Neural-network predictions for materials that may not exist

1. MgCdS2 (I4/m), (110) surface, from the bulk band edges: ML-DFT (r2SCAN) IP 6.44 eV
2. NaNb3O8 (P21/c, No. 14): ML-DFT-PBEsol predicted band gap 2.99 eV
3. Rb2LiTlF6 (Fm-3m): ML-G0W0 with spin-orbit coupling predicted band gap 7.43 eV
4. Ag5SiO4(121) surface (Pnnm, No. 58), from the bulk band edges: ML-DFT (r2SCAN) IP 5.76 eV
5. Zn3FeTaO7 (I4mm, No. 107): ML-r2SCAN+U and HSE06 ε_s 29.0
6. Y3Cu2Ge4 (C2/m, No. 12): ML-DFT (r2SCAN) E_form -0.75 eV/atom
7. NaLi2PaS4 (P2/m, No. 10), P_S: ML-hybrid DFT (HSE06) (remark: further charges may be stable) trap level E_t − E_v (0/−) 1.08 eV
8. CdZnTe2(001) contacted by ErSi: ML-DFT (r2SCAN) areal energy density of the interface -0.12 J m⁻²
9. Sc4SiGe3B (Cmm2, No. 35): ML-PBEsol+SOC bulk resistivity at room temperature 36.9 μΩ-cm
10. rhombohedral AlF3(10-11)/tetragonal AlGaAs2(001) [zincblende (100)] heterostructure: ML-r2SCAN+rVV10 with HSE06 band edges barrier height for holes going from AlF3 to AlGaAs2 -7.24 eV
11. BaLa3TmCu2S8(102) surface (P21/m, No. 11), from the bulk band edges: ML-r2SCAN+rVV10 (remark: 4f levels left out) IP 4.88 eV
12. Cd2BeTe3 (P42/mnm, No. 136): ML-r2SCAN+rVV10 elastic shear modulus 17.0 GPa
13. amorphous Si76La16Al8 oxynitride with 52% N: ML-DFT (r2SCAN) (remark: a learned potential made the glass) static relative permittivity 10.4
14. amorphous La39Sb36Al21Mg4 oxide: ML-DFT (r2SCAN) (remark: a learned potential made the glass) formation energy per atom -2.83 eV/atom
15. LaGa0.25Sc0.75O3/KNb0.25Sb0.75O3 heterojunction, pseudomorphic on LSAT(001): an ML model of a dielectric-dependent hybrid+SOC (remark: this method failed a lab check) barrier height for holes going from LaGa0.25Sc0.75O3 to KNb0.25Sb0.75O3 0.75 eV
16. LaBiOSe2 (P4/nmm): ML-rev-vdW-DF2 E_form -1.80 eV/atom